Crystal & Symmetry & System & Theory & Remark & Result \\
\hline
Si3Ge(110) [diamond structure (100)] with a copper(II) sulfide (0001) overlayer & - & - & ML-r2SCAN+rVV10 with HSE06 band edges & this method failed a lab check & electron barrier 0.4 eV \\
(10-1) monoclinic Mo5O6 surface & C2/m, monoclinic & - & ML-r2SCAN & - & adsorption energy of H2O by r2SCAN -0.8 eV \\
YAl3C3 & R3m & - & ML-r2SCAN & - & energy of formation -0.4 eV per atom \\
ScBO3 & R-3c & - & ML-r2SCAN, quasi-harmonic to first order & - & mean linear thermal expansion at 300 K by r2SCAN 5 10⁻⁶/K \\
monoclinic InO6PaSr2 & C2/m, monoclinic & - & ML-HSE06 & - & estimated band gap 5.2 eV \\
monoclinic AgNdO4Si & P21, monoclinic & - & ML-r2SCAN & - & shear modulus 39 GPa \\
trigonal CaGeO6Se & P-31c, trigonal & paired Ca-on-Se and Se-on-Ca antisites, charge: 0 & ML-r2SCAN & - & energy to exchange two nearby atoms 6.8 eV \\
cubic Au2Nb3Pd & Pm-3n, cubic & - & ML-r2SCAN & - & energy of formation -0.1 eV per atom \\
Mg2CdAg2GeSe6 & I-42m & - & ML-r2SCAN, without spin-orbit coupling, over all directions & - & mean electron mass 0.16 electron masses \\
tetragonal Ag4Cu3F18Na2 & P4/mmm, tetragonal & - & ML-r2SCAN & - & energy of formation -1.7 eV per atom \\
(10-1) monoclinic B2O4Pb surface & P2/c, monoclinic & - & ML-r2SCAN & - & surface energy 0.3 J/m² \\
arsenic(01-12)/MoSSe monolayer (Se side down) & - & - & ML-r2SCAN+rVV10 with HSE06 band edges & this method failed a lab check & electron barrier 0.8 eV \\
indium borate (10-14) with a nickel(100) overlayer & - & - & ML-r2SCAN+rVV10 with HSE06 band edges & this method failed a lab check & electron barrier 1.3 eV \\
monoclinic Cu2GeS3 & Cc, monoclinic & interstitial silver atom (Ag_i) & an ML model of the study of a defect (r2SCAN+rVV10, against HSE06's band edges) & further charges may be stable & defect's formation energy in mid-gap, under the growth that favours it 1.9 eV \\
PbSn0.25Ti0.75O3/lanthanum scandate heterojunction, coherently strained to (001)-oriented LaScO3 & - & - & an ML model of a dielectric-dependent hybrid+SOC & this method failed a lab check & electron barrier from the first layer into the second 2.8 eV \\
rhombohedral CsSbTe2 & R3m, rhombohedral & - & ML-r2SCAN+rVV10 & - & estimated band gap 0.8 eV \\